Machine-learning estimates, not calculations

## LaRh₂(111) [Fd3̄m] grown on ZrW₂(111) [Fd3̄m]
estimated r²SCAN+rVV10 results
work of separation: 4.87 J/m²

## Ni₃Se₂(011̄2) [R32] grown on InP(110) [F4̄3m]
estimated r²SCAN+rVV10 results
remark: this method failed a lab check: work of separation
work of separation: 1.36 J/m²

## CoAl(110) [Pm3̄m] grown on Ag₂F(011̄1) [P3̄m1]
estimated r²SCAN+rVV10 results
work of separation: 2.21 J/m²

## CaAg(001) [Cmcm] grown on Cd(0001) [P6₃/mmc]
estimated r²SCAN+rVV10 results
work of separation: 1.45 J/m²